Machine-learning estimates, not calculations

alpha-Al2O3 in R-3c, rhombohedral, iron–silicon defect pair (Fe_Al–Si_Al)
functional: ML-predicted hybrid DFT (HSE06)
Eb (neutral pair from neutral constituents, positive means attraction): 4.03 eV

SeZn, carbon–zirconium defect pair (C_Se–Zr_Zn)
functional: estimated hybrid DFT (HSE06)
Eb (C_Se²⁻ + Zr_Zn²⁺ ⇌ (C_Se–Zr_Zn)⁰, positive means attraction): 2.09 eV

cassiterite (O2Sn), arsenic–lutetium defect pair (As_Sn–Lu_Sn)
functional: surrogate hybrid DFT (HSE06)
Eb (As_Sn¹⁺ + Lu_Sn¹⁻ ⇌ (As_Sn–Lu_Sn)⁰, positive means attraction): 0.76 eV

Ge, hydrogen–nitrogen defect pair (H_i–N_i)
functional: surrogate hybrid DFT (HSE06)
Eb (Fermi level at the conduction band minimum, positive means attraction): 1.64 eV

anatase O2Ti in I41/amd, tetragonal, molybdenum–vacancy defect pair (Mo_Ti–V_O)
functional: ML-hybrid DFT (HSE06)
Eb (Mo_Ti¹⁺ + V_O²⁺ ⇌ (Mo_Ti–V_O)³⁺, positive means attraction): -0.15 eV

A-La2O3, lithium–nitrogen defect pair (Li_La–N_O)
functional: ML-hybrid DFT (HSE06)
Eb (Li_La²⁻ + N_O²⁺ ⇌ (Li_La–N_O)⁰, positive means attraction): 1.42 eV

β-N4Si3 in P63/m, hexagonal, vacancy–manganese defect pair (V_Si–Mn_i)
functional: surrogate hybrid DFT (HSE06)
Eb (V_Si⁰ + Mn_i²⁺ ⇌ (V_Si–Mn_i)²⁺, positive means attraction): 4.19 eV

4H-SiC in P63mc, Pd on Si's site next to interstitial F
functional: surrogate hybrid DFT (HSE06)
Eb (Pd_Si⁰ + F_i¹⁻ ⇌ (Pd_Si–F_i)¹⁻, positive means attraction): 0.73 eV

monoclinic HfO2, bromine–iron defect pair (Br_O–Fe_i)
functional: surrogate hybrid DFT (HSE06)
Eb (Br_O¹⁻ + Fe_i²⁻ ⇌ (Br_O–Fe_i)³⁻, positive means attraction): 0.54 eV

cubic O3Y2 in Ia-3, cubic, boron–selenium defect pair (B_Y–Se_O)
functional: ML-predicted hybrid DFT (HSE06)
Eb (B_Y²⁺ + Se_O²⁺ ⇌ (B_Y–Se_O)⁴⁺, positive means attraction): 2.69 eV

α-quartz O2Si in P3221, trigonal, calcium–potassium defect pair (Ca_Si–K_i)
functional: surrogate hybrid DFT (HSE06)
Eb (Fermi level at the conduction band minimum, positive means attraction): 0.27 eV

monoclinic Ga2O3, indium–phosphorus defect pair (In_Ga–P_Ga)
functional: ML-predicted hybrid DFT (HSE06)
Eb (In_Ga⁰ + P_Ga²⁺ ⇌ (In_Ga–P_Ga)²⁺, positive means attraction): 0.08 eV

HfSiO4 in I41/amd, Al on Si's site next to Ni on Hf's site
functional: surrogate hybrid DFT (HSE06)
Eb (Al_Si¹⁻ + Ni_Hf¹⁻ ⇌ (Al_Si–Ni_Hf)²⁻, positive means attraction): 0 eV

alpha-quartz GeO2 in P3121, trigonal, sulfur–yttrium defect pair (S_O–Y_Ge)
functional: ML-hybrid DFT (HSE06)
Eb (neutral pair from neutral constituents, positive means attraction): 1.45 eV

monoclinic GaInO4Zn in P2/m, monoclinic, barium–lithium defect pair (Ba_Ga–Li_Zn), an ordered alloy
functional: surrogate hybrid DFT (HSE06)
Eb (Ba_Ga¹⁺ + Li_Zn¹⁻ ⇌ (Ba_Ga–Li_Zn)⁰, positive means attraction): 0.9 eV

α-OSn in P4/nmm, tetragonal, scandium–fluorine defect pair (Sc_Sn–F_i)
functional: surrogate hybrid DFT (HSE06)
Eb (Sc_Sn¹⁻ + F_i¹⁻ ⇌ (Sc_Sn–F_i)²⁻, positive means attraction): 0.15 eV

AlN, oxygen–tellurium defect pair (O_N–Te_N)
functional: ML-predicted hybrid DFT (HSE06)
Eb (Fermi level at the valence band maximum, positive means attraction): -0.89 eV

monoclinic ordered Hf0.5Zr0.5O2 in Pc, monoclinic, tungsten–vacancy defect pair (W_Hf–V_O), an ordered alloy
functional: ML-predicted hybrid DFT (HSE06)
Eb (W_Hf¹⁺ + V_O²⁺ ⇌ (W_Hf–V_O)³⁺, positive means attraction): 0.13 eV

m-O2Zr, iodine–indium defect pair (I_O–In_Zr)
functional: surrogate hybrid DFT (HSE06)
Eb (neutral pair from neutral constituents, positive means attraction): 5.08 eV

cubic Cu2O in Pn-3m, cubic, titanium–titanium defect pair (Ti_Cu–Ti_Cu)
functional: ML-estimated hybrid DFT (HSE06)
Eb (Ti_Cu⁰ + Ti_Cu⁰ ⇌ (Ti_Cu–Ti_Cu)⁰, positive means attraction): 0.71 eV

OZn, aluminum–sulfur defect pair (Al_Zn–S_O)
functional: ML-predicted hybrid DFT (HSE06)
Eb (Fermi level at the conduction band minimum, positive means attraction): -0.33 eV

rhombohedral AlLaO3 in R-3c, rhombohedral, magnesium–scandium defect pair (Mg_Al–Sc_Al)
functional: ML-estimated hybrid DFT (HSE06)
Eb (neutral pair from neutral constituents, positive means attraction): 0.13 eV

GaP, tin–vacancy defect pair (Sn_Ga–V_P)
functional: surrogate hybrid DFT (HSE06)
Eb (Sn_Ga¹⁺ + V_P¹⁺ ⇌ (Sn_Ga–V_P)²⁺, positive means attraction): 0.5 eV

AsGa, beryllium incorporated on the gallium sublattice next to a vanadium interstitial
functional: surrogate hybrid DFT (HSE06)
Eb (Be_Ga¹⁻ + vanadium_i²⁺ ⇌ (Be_Ga–vanadium_i)¹⁺, positive means attraction): 0.85 eV